Properties predicted by machine learning for materials that may not exist (not calculations):

According to ML-r2SCAN+rVV10, Mg4Tl5GaSbCl13 in P-1 has a shear modulus of 11 GPa.
At the ML-r2SCAN+rVV10 with HSE06 band edges level, tetragonal CuGaSe$_{2}$(110) contacted by face-centered cubic Al(110) (remark: this method failed a lab check) shows an electron barrier of 0.5 eV.
According to ML-DFT-r2SCAN, Ga and Sb on each other's sites in GaSbO4 in P-1 (charge: 0) has an energy to exchange two nearby atoms of 1.2 eV.
At the ML-r2SCAN with HSE06 band edges level, a zinc dopant on a magnesium site (Zn$_\text{Mg}$) in MgCu$_{2}$SiSeS$_{3}$ in Cm, no. 8 (growth conditions giving the lowest defect formation energy) (remark: further charges may be stable) shows a formation energy with Fermi level in mid gap of 0.0 eV.